# Machine-learning estimates for known or invented materials (not calculations)

Task: estimate the ML-r²SCAN result for tetragonal Hf3PaGa2 [P4/mmm, #123].
Answer: predicted band gap including spin-orbit coupling 0.00 eV

Q: What does ML-HSE06 give for orthorhombic AgSnAsS4 [Imma, #74]?
A: The predicted band gap including spin-orbit coupling is 0.92 eV.

Q: What does ML-r²SCAN give for Ba3MgAu [C2/m]?
A: The predicted band gap including spin-orbit coupling is 0.00 eV.

Task: estimate the ML-r²SCAN result for tetragonal Ni30OsSi9 [I4/m, #87].
Answer: predicted band gap including spin-orbit coupling 0.00 eV

Task: estimate the ML-HSE06 result for orthorhombic C10H10Br2CdTe2S2 [Fdd2, #43].
Answer: predicted band gap including spin-orbit coupling 2.77 eV

Task: estimate the ML-HSE06 result for rhombohedral SrSnGeF6 [R3m, #160].
Answer: predicted band gap including spin-orbit coupling 5.25 eV

Q: What does ML-GW (G₀W₀@r2SCAN) give for BaN2S6 [Cmce]?
A: The predicted band gap including spin-orbit coupling is 3.86 eV.

Task: estimate the ML-HSE06 result for monoclinic C12H12In2N4 [P2_1/c, #14].
Answer: predicted band gap including spin-orbit coupling 3.79 eV

Task: estimate the ML-HSE06 result for triclinic ZrFe5GeSb2P6O29 [P1, #1].
Answer: predicted band gap including spin-orbit coupling 1.99 eV

Q: What does ML-r2SCAN+rVV10 give for rhombohedral Ca4Y2Zr2ZnSb9 [R-3, #148]?
A: The predicted band gap including spin-orbit coupling is 0.00 eV.

Q: What does ML-r²SCAN give for tetragonal HfZrRuCa [P4/mbm, #127]?
A: The predicted band gap including spin-orbit coupling is 0.00 eV.

Q: What does ML-r²SCAN give for Fe3RhAu12 [P4/mmm]?
A: The predicted band gap including spin-orbit coupling is 0.00 eV.

Q: What does ML-r²SCAN give for tetragonal Sr2MgZn4Sn3 [P-4m2, #115]?
A: The predicted band gap including spin-orbit coupling is 0.00 eV.

Task: estimate the ML-r²SCAN result for orthorhombic HfKGe2 [Pmmn, #59].
Answer: predicted band gap including spin-orbit coupling 0.00 eV

Q: What does ML-r2SCAN+rVV10 give for Cu4MnTe4 [I-42m]?
A: The predicted band gap including spin-orbit coupling is 0.00 eV.

Task: estimate the ML-r²SCAN result for monoclinic Be3Ce2NpN6 [C2/m, #12].
Answer: predicted band gap including spin-orbit coupling 0.29 eV

Task: estimate the ML-r²SCAN result for orthorhombic La3Au4Al2 [Amm2, #38].
Answer: predicted band gap including spin-orbit coupling 0.00 eV

Q: What does ML-r²SCAN give for triclinic Ba7ZnSn6Po6O32 [P-1, #2]?
A: The predicted band gap including spin-orbit coupling is 2.47 eV.

Q: What does ML-r2SCAN+U give for monoclinic Li5TeO5 [C2/m, #12]?
A: The predicted band gap including spin-orbit coupling is 0.86 eV.

Task: estimate the ML-r²SCAN result for hexagonal ScAuY [P6_3mc, #186].
Answer: predicted band gap including spin-orbit coupling 0.00 eV

Task: estimate the ML-HSE06 result for RbBeAs [P-6m2].
Answer: predicted band gap including spin-orbit coupling 1.71 eV

Q: What does ML-HSE06 give for monoclinic Ba2Sr2V2Te3O17 [P2_1/c, #14]?
A: The predicted band gap including spin-orbit coupling is 3.80 eV.

Q: What does ML-HSE06 give for tetragonal RbGeBr2Cl [P4/mmm, #123]?
A: The predicted band gap including spin-orbit coupling is 0.67 eV.

Task: estimate the ML-r2SCAN+rVV10 result for orthorhombic SnBi4MoO9 [Aem2, #39].
Answer: predicted band gap including spin-orbit coupling 0.06 eV